Estimated by a model fitted to DFT

Task: estimate the ML-hybrid DFT (HSE06) result for N on O's site next to Y on Zr's site in HfZrO4 [Pc] (an ordered alloy) (remark: shallow levels aren't counted).
Answer: ε(0/2-) − Ev 2.17 eV

Q: What does ML-predicted hybrid DFT (HSE06) give for a chlorine interstitial neighboring substitutional sodium on the aluminum site in wurtzite AlN?
A: The binding energy Eb (positive means attraction) for EF at the VBM is 0.82 eV.

Task: estimate the ML-hybrid DFT (HSE06) result for a vanadium interstitial neighboring a hydrogen interstitial in diamond cubic Si.
Answer: binding energy Eb (positive means attraction) for neutral pair from neutral constituents 2.19 eV

Q: What does estimated hybrid DFT (HSE06) give for substitutional sulfur on the oxygen site neighboring substitutional calcium on the tin site in rutile SnO2?
A: The binding energy Eb (positive means attraction) for (Ca_Sn-S_O)^{4+} from Ca_Sn^{0} + S_O^{4+} is 4.8 eV.